However they are worded, all statements below give machine-learned estimates of the named method's results, not calculations or measurements. Some random noise has been added.

Going by ML-HSE06, the pair binding energy for one Se atom in place of a host Ge atom as a nearest neighbour of an empty Si lattice site in SiGe (remark: all defects neutral) should be 2.5 eV.
ML-HSE06 defect-defect binding energy for the nearest-neighbour pair of an interstitial O atom and a single F interstitial in ZnTe (remark: all defects neutral): 1.2 eV.
What does ML-r2SCAN give for the interface segregation energy of a substitutional Al atom in the interfacial region of Sn/Si(001) (remark: an idealized interface)? about -1.4 eV.
For substitutional Cl with Pt substituting for Si as its nearest neighbour in Si, the ML-HSE06 defect binding energy (pair and separate parts all uncharged, positive means bound) is 1.92 eV.
For an interface between Ru and Si(111) containing the Sc interstitial (remark: an idealized interface), ML-r2SCAN gives the bulk-to-interface transfer energy (dopant energy at the best interface site minus that in the semiconductor) as about -2.68 eV.
The entry for silicon with the Ni_i defect sitting right next to C on a host lattice site records the ML-HSE06 association energy (energy released on pairing, with all species neutral) as about 0.3 eV.
The value we adopt for the ML-HSE06 association energy (energy released on pairing, with all species neutral) of an extra Ta atom on the monolayer and As occupying one Mo site on neighbouring sites in monolayer MoSe2 is 3.8 eV.
For the Te_Si substitutional defect at an interface site in the V3Si/Si(110) stack (remark: an idealized interface), ML-r2SCAN gives the segregation energy (minimum dopant energy over interface sites minus its energy within the semiconductor) as -2.11 eV.
We consider the Mg(0001)/TiC(001) (rock salt structure) boundary decorated with an amount of O equivalent to 1 ML (remark: not checked against measurements), for which the ML-r2SCAN relaxed interfacial work of separation is about 0.5 J/m2.
In this work, the binding energy of the added interstitial for one Mo atom in an interstitial position held at a vacancy decorated with three Ge on adjacent substitutional sites in Si (Fd-3m) (remark: all defects neutral) at the ML-HSE06 level is 2.6 eV.
For a system consisting of the Au-on-Si substitution directly beside an interstitial vanadium atom in SiGe (F-43m), the ML-HSE06 pairing energy (isolated neutral defects minus neutral pair, positive if bound) is 1.9 eV.
For the nearest-neighbour configuration of Ga on the B sublattice and one H atom in an interstitial position in BN (P63/mmc), the binding energy (neutral pair relative to its separate neutral parts, positive if bound) at the ML-HSE06 level of theory is 2.17 eV.
Our ML-HSE06 estimate of the vacancy-dopant cluster binding energy (amount by which the neutral cluster lies below all its isolated neutral parts) for a vacancy with one N and two Sn on neighbouring lattice sites in Ge is about 2.6 eV.
The ML-HSE06 number for the binding energy (cost of moving the two defects far apart, all species neutral) of the Sc_Ga substitutional defect and Y occupying one Ga site side by side in zinc-blende GaP is -0.2 eV.
The binding energy (drop in energy from two distant neutral defects to one neutral pair) for SiGe (F-43m) with an interstitial Pt atom sitting right next to Ag substituting for Ge, according to ML-HSE06, is about 1.8 eV.
The defect-defect binding energy for the 1NN complex of a single F interstitial with a substitutional Y atom in Si (Fd-3m) (remark: all defects neutral), according to ML-HSE06, is 2.40 eV.
For the interfacial dopant segregation energy for one S atom in an interstitial position at the interface between Ru and SiGe(001) (remark: an idealized interface), the ML-r2SCAN value is -3.4 eV.
